{"formula": "1L-GaSe/HfSiS", "xc": "ML-r²SCAN+rVV10", "unrelaxed work of separation [J/m²]": 0.27}
{"formula": "1L-WSi2N4/TaSe2", "xc": "ML-r²SCAN+rVV10", "unrelaxed work of separation [J/m²]": 0.31}
{"formula": "1L-ZrNCl/Ir (111)", "xc": "ML-r²SCAN+rVV10", "unrelaxed work of separation [J/m²]": 0.38}
{"formula": "1L-GaTe/PdTe2", "xc": "ML-r²SCAN+rVV10", "unrelaxed work of separation [J/m²]": 0.26}
{"formula": "1L-α-In2Se3 (tetrahedral In down)/NbS2", "xc": "ML-r²SCAN+rVV10", "unrelaxed work of separation [J/m²]": 0.26}
{"formula": "1L-PtTe2/Y (10-10)", "xc": "ML-r²SCAN+rVV10", "unrelaxed work of separation [J/m²]": 2.87}
{"formula": "monolayer GaTe on Ru(11-20)", "xc": "ML-r²SCAN+rVV10", "unrelaxed work of separation [J/m²]": 2.28}
{"formula": "1L-α-In2Se3 (octahedral In down)/TaSe2", "xc": "ML-r²SCAN+rVV10", "unrelaxed work of separation [J/m²]": 0.24}
{"formula": "1L-MoSSe (S side down)/As (01-12)", "xc": "ML-r²SCAN+rVV10", "unrelaxed work of separation [J/m²]": 0.39}
{"formula": "1L-PdSe2/NbC (100)", "xc": "ML-r²SCAN+rVV10", "unrelaxed work of separation [J/m²]": 1.24}
{"formula": "1L-SnS2/Ru (11-20)", "xc": "ML-r²SCAN+rVV10", "unrelaxed work of separation [J/m²]": 7.41}
{"formula": "monolayer BiOCl on TiSe2", "xc": "ML-r²SCAN+rVV10", "unrelaxed work of separation [J/m²]": 0.22}